Machine-learning estimates for materials that may not exist

Calculations on C14H9MoN4O2 [P21] with ML-r2SCAN+rVV10 yield a formation enthalpy of -0.09 eV per atom.

With ML-r2SCAN+rVV10 with HSE06 band edges, we obtain for CsCl-type ErMg(100) on cubic SrO(100) (remark: this method failed a lab check; 4f levels left out) a Schottky barrier Φ_n of 0.22 eV.